## Ca₂MgS₃ in No. 71, (015) slab, from the bulk band edges
ML-HSE06 hybrid DFT results
ionization potential (IP): 5.49 eV

## RaPb4Se5 in Immm
ML-HSE06 hybrid DFT results
estimated electronic band gap: 1.42 eV

## P-3m1 Ta2C(10-10) on P-3m1 MgBr2(0001)
ML-r2SCAN+rVV10 results
remark: this method failed a lab check
work of separation (WoS): 0.43 J/m^2

## C₁₄H₈FCuN₄ in No. 13
ML-r2SCAN+rVV10 results
effective mass of holes: 4.9 m_0

## glassy (Bi₂O₃)₀.₂₃₄(ZrO₂)₀.₄₄₁(Y₂O₃)₀.₁₄₅(WO₃)₀.₁₇₉
ML-r2SCAN+rVV10 results
remark: a learned potential made the glass
energy of formation from the elements: -2.77 eV/atom

## glassy Si₀.₅₂Mg₀.₄₈O₀.₅₂₂N₀.₆₆₅
ML-r2SCAN+rVV10 results
remark: a learned potential made the glass
modulus of elasticity: 159 GPa

## Sr2Cu3 in Immm, (110) surface
ML-r2SCAN meta-GGA results
work function φ: 2.58 eV

## amorphous SiO2/HfO2 with an oxide layer of 50% Mg and 50% Nd
ML-r2SCAN meta-GGA results
remark: a learned potential made the glass; this method failed a lab check; the HfO2 is largely crystalline
gate threshold voltage shift: -0.476 V

## NaNiCoVO₆ in No. 5
ML-r2SCAN+U and HSE06 results
ion-clamped dielectric constant: 5.08

## monolayer TiS3 on In(001)
ML-r2SCAN+rVV10 results
energy per unit area to separate the interface into unrelaxed slabs: 0.47 J/m^2

## Nowotny–Juza LiZnP (110)/NaCl-type KH (100)
ML-r2SCAN+rVV10 with HSE06 band edges results
valence band offset of LiZnP with respect to KH: 2.28 eV

## Nb2Zn2Co3Rh in P2/c
ML-r2SCAN meta-GGA results
estimated electronic band gap: 0.00 eV

## YSbSe₄ in No. 2
ML-r2SCAN+rVV10 results
remark: without LO-TO splitting
highest-frequency Γ mode without LO–TO splitting: 251 cm-1

## PtGe₄O₉ in No. 5
ML-r2SCAN meta-GGA results
ion-clamped dielectric constant: 3.63

## amorphous SiO₂/HfO₂ with a mixed-oxide dipole layer (50% Al, 50% Gd, 3.6×10¹⁴ cations/cm²)
ML-r2SCAN meta-GGA results
remark: a learned potential made the glass; this method failed a lab check; the HfO2 is largely crystalline
gate threshold voltage shift: -0.207 V

## C₆H₁₄NaN₂O₅ in No. 15
ML-r2SCAN+rVV10 results
effective mass of holes: 14.5 m_0

## Pt₄Ru₅ in No. 36
ML-r2SCAN meta-GGA results
formation enthalpy: 0.00 eV/atom

## YVO₄ (110) (zircon type) covered by Ir (111)
ML-r2SCAN+rVV10 results
remark: this method failed a lab check
interfacial cleavage energy: 0.96 J/m^2

## glassy Ge₅₉Si₁₅Se₂₆ (at.%)
ML-r2SCAN with HSE06's shift results
remark: a learned potential made the glass; this method failed a lab check
estimated optical band gap (Tauc): 0.71 eV

## Y2Ge2O7 in P-1
ML-r2SCANh results
remark: without LO-TO splitting
highest-frequency Γ mode without LO–TO splitting: 883 cm-1

## CaPo in Fm-3m
ML-HSE06 hybrid DFT results
ion-clamped dielectric constant: 6.81

## amorphous Sb13Te34Se53
ML-r2SCAN with HSE06's shift results
remark: a learned potential made the glass; this method failed a lab check
estimated optical band gap (Tauc): 0.83 eV

## CaLa₂Te₄ in No. 62, (100) slab
ML-r2SCAN meta-GGA results
r²SCAN adsorption energy of H: 0.94 eV

## BaSnS₃ in No. 194
ML-HSE06 hybrid DFT results
estimated electronic band gap: 0.86 eV

## glassy (SiO₂)₀.₆₄₉(B₂O₃)₀.₂₃₆(Bi₂O₃)₀.₁₁₅
ML-r2SCAN meta-GGA results
remark: a learned potential made the glass
static dielectric constant: 5.92

## GaAs₀.₆₂₅P₀.₁₂₅Sb₀.₂₅/AlAs₀.₃₁₂₅P₀.₆₂₅Sb₀.₀₆₂₅ heterojunction on a (001) In₀.₁₂₅Ga₀.₈₇₅As substrate
ML-HSE06 + SOC results
remark: this method failed a lab check
valence band offset of GaAs₀.₆₂₅P₀.₁₂₅Sb₀.₂₅ with respect to AlAs₀.₃₁₂₅P₀.₆₂₅Sb₀.₀₆₂₅: 0.82 eV

## Bi₃RhO₇ in No. 20
ML-r2SCAN meta-GGA results
plasma frequency: 1.48 eV

## CsLi2Br3 in Fm-3m
ML-r2SCAN+rVV10 results
formation enthalpy: -1.83 eV/atom

## glassy (HfO₂)₀.₅₈(TiO₂)₀.₄₂
ML-r2SCAN+rVV10 results
remark: a learned potential made the glass
energy of formation from the elements: -3.56 eV/atom

## Pb₂As₂Si₂O₉ in No. 60, (010) slab
ML-r2SCAN+U results
ionization potential (IP): 5.98 eV

## Zr3CaCu2 in C2/m
ML-r2SCAN+rVV10 results
estimated electronic band gap: 0.00 eV

## NaLiCdTe₂ in No. 36
ML-HSE06 hybrid DFT results
estimated electronic band gap: 2.24 eV